Approximate values: calculated results with some random noise added.

In approximate HSE06, the E(solute at interface) − E(solute in bulk In0.5Al0.5As) associated with substitutional Cd on the Al, Ga or In site at the In0.5Al0.5As/In0.5Ga0.5As(001) heterointerface (areal density 1.44 × 10¹⁴ cm⁻²) is about -0.07 eV.
Our approximate r²SCAN estimate of the segregation energy relative to bulk germanium for a substitutional Bi impurity (Ge or Si site) at the Ge-on-Si(001) interface (areal density 0.84 × 10¹⁴ cm⁻²) is about -0.09 eV.
The value we adopt for the approximate r²SCAN E(solute at interface) − E(solute in bulk Si0.75Ge0.25) of tin substituted for germanium or silicon at the interface of Si0.75Ge0.25 grown on Si(110) (areal density 0.6 × 10¹⁴ cm⁻²) (remark: the alloy is an ordered stand-in) is about -0.05 eV.
Our approximate r²SCAN estimate of the E(solute at interface) − E(solute in bulk In0.5Al0.5P) for substitutional Si on the Al, Ga or In site at the In0.5Al0.5P/In0.5Ga0.5P(001) heterointerface (areal density 0.78 × 10¹⁴ cm⁻²) is -0.05 eV.
For substitutional Zn on the Al, Ga or In site at the In0.5Al0.5As/In0.5Ga0.5As(001) heterointerface (areal density 1.44 × 10¹⁴ cm⁻²), we find the approximate HSE06 E(solute at interface) − E(solute in bulk In0.5Ga0.5As) to be -0.03 eV.
Using approximate HSE06, we find that the E(solute at interface) − E(solute in bulk Si0.5Ge0.5) for S in place of Ge or Si at the interface of Si0.5Ge0.5 on Ge(001) (1.55×10¹⁴ per cm²) (remark: the alloy is an ordered stand-in) is about 0.02 eV.
In this work, the segregation energy relative to bulk silicon for tin substituted for germanium or silicon at the interface of Si0.5Ge0.5 grown on Si(110) (areal density 1.19 × 10¹⁴ cm⁻²) (remark: the alloy is an ordered stand-in) at the approximate r²SCAN level is about -0.02 eV.
The E(solute at interface) − E(solute in bulk In0.5Ga0.5As) that approximate HSE06 assigns to Sn replacing Ga or In at the interface of In0.5Ga0.5As grown on InP(001) (areal density 1.43 × 10¹⁴ cm⁻²) is 0.00 eV.
With approximate HSE06, the E(solute at interface) − E(solute in bulk In0.5Ga0.5P) for Te replacing As or P at the interface of In0.5Ga0.5P grown on GaAs(001) (areal density 1.56 × 10¹⁴ cm⁻²) is about 0.0 eV.
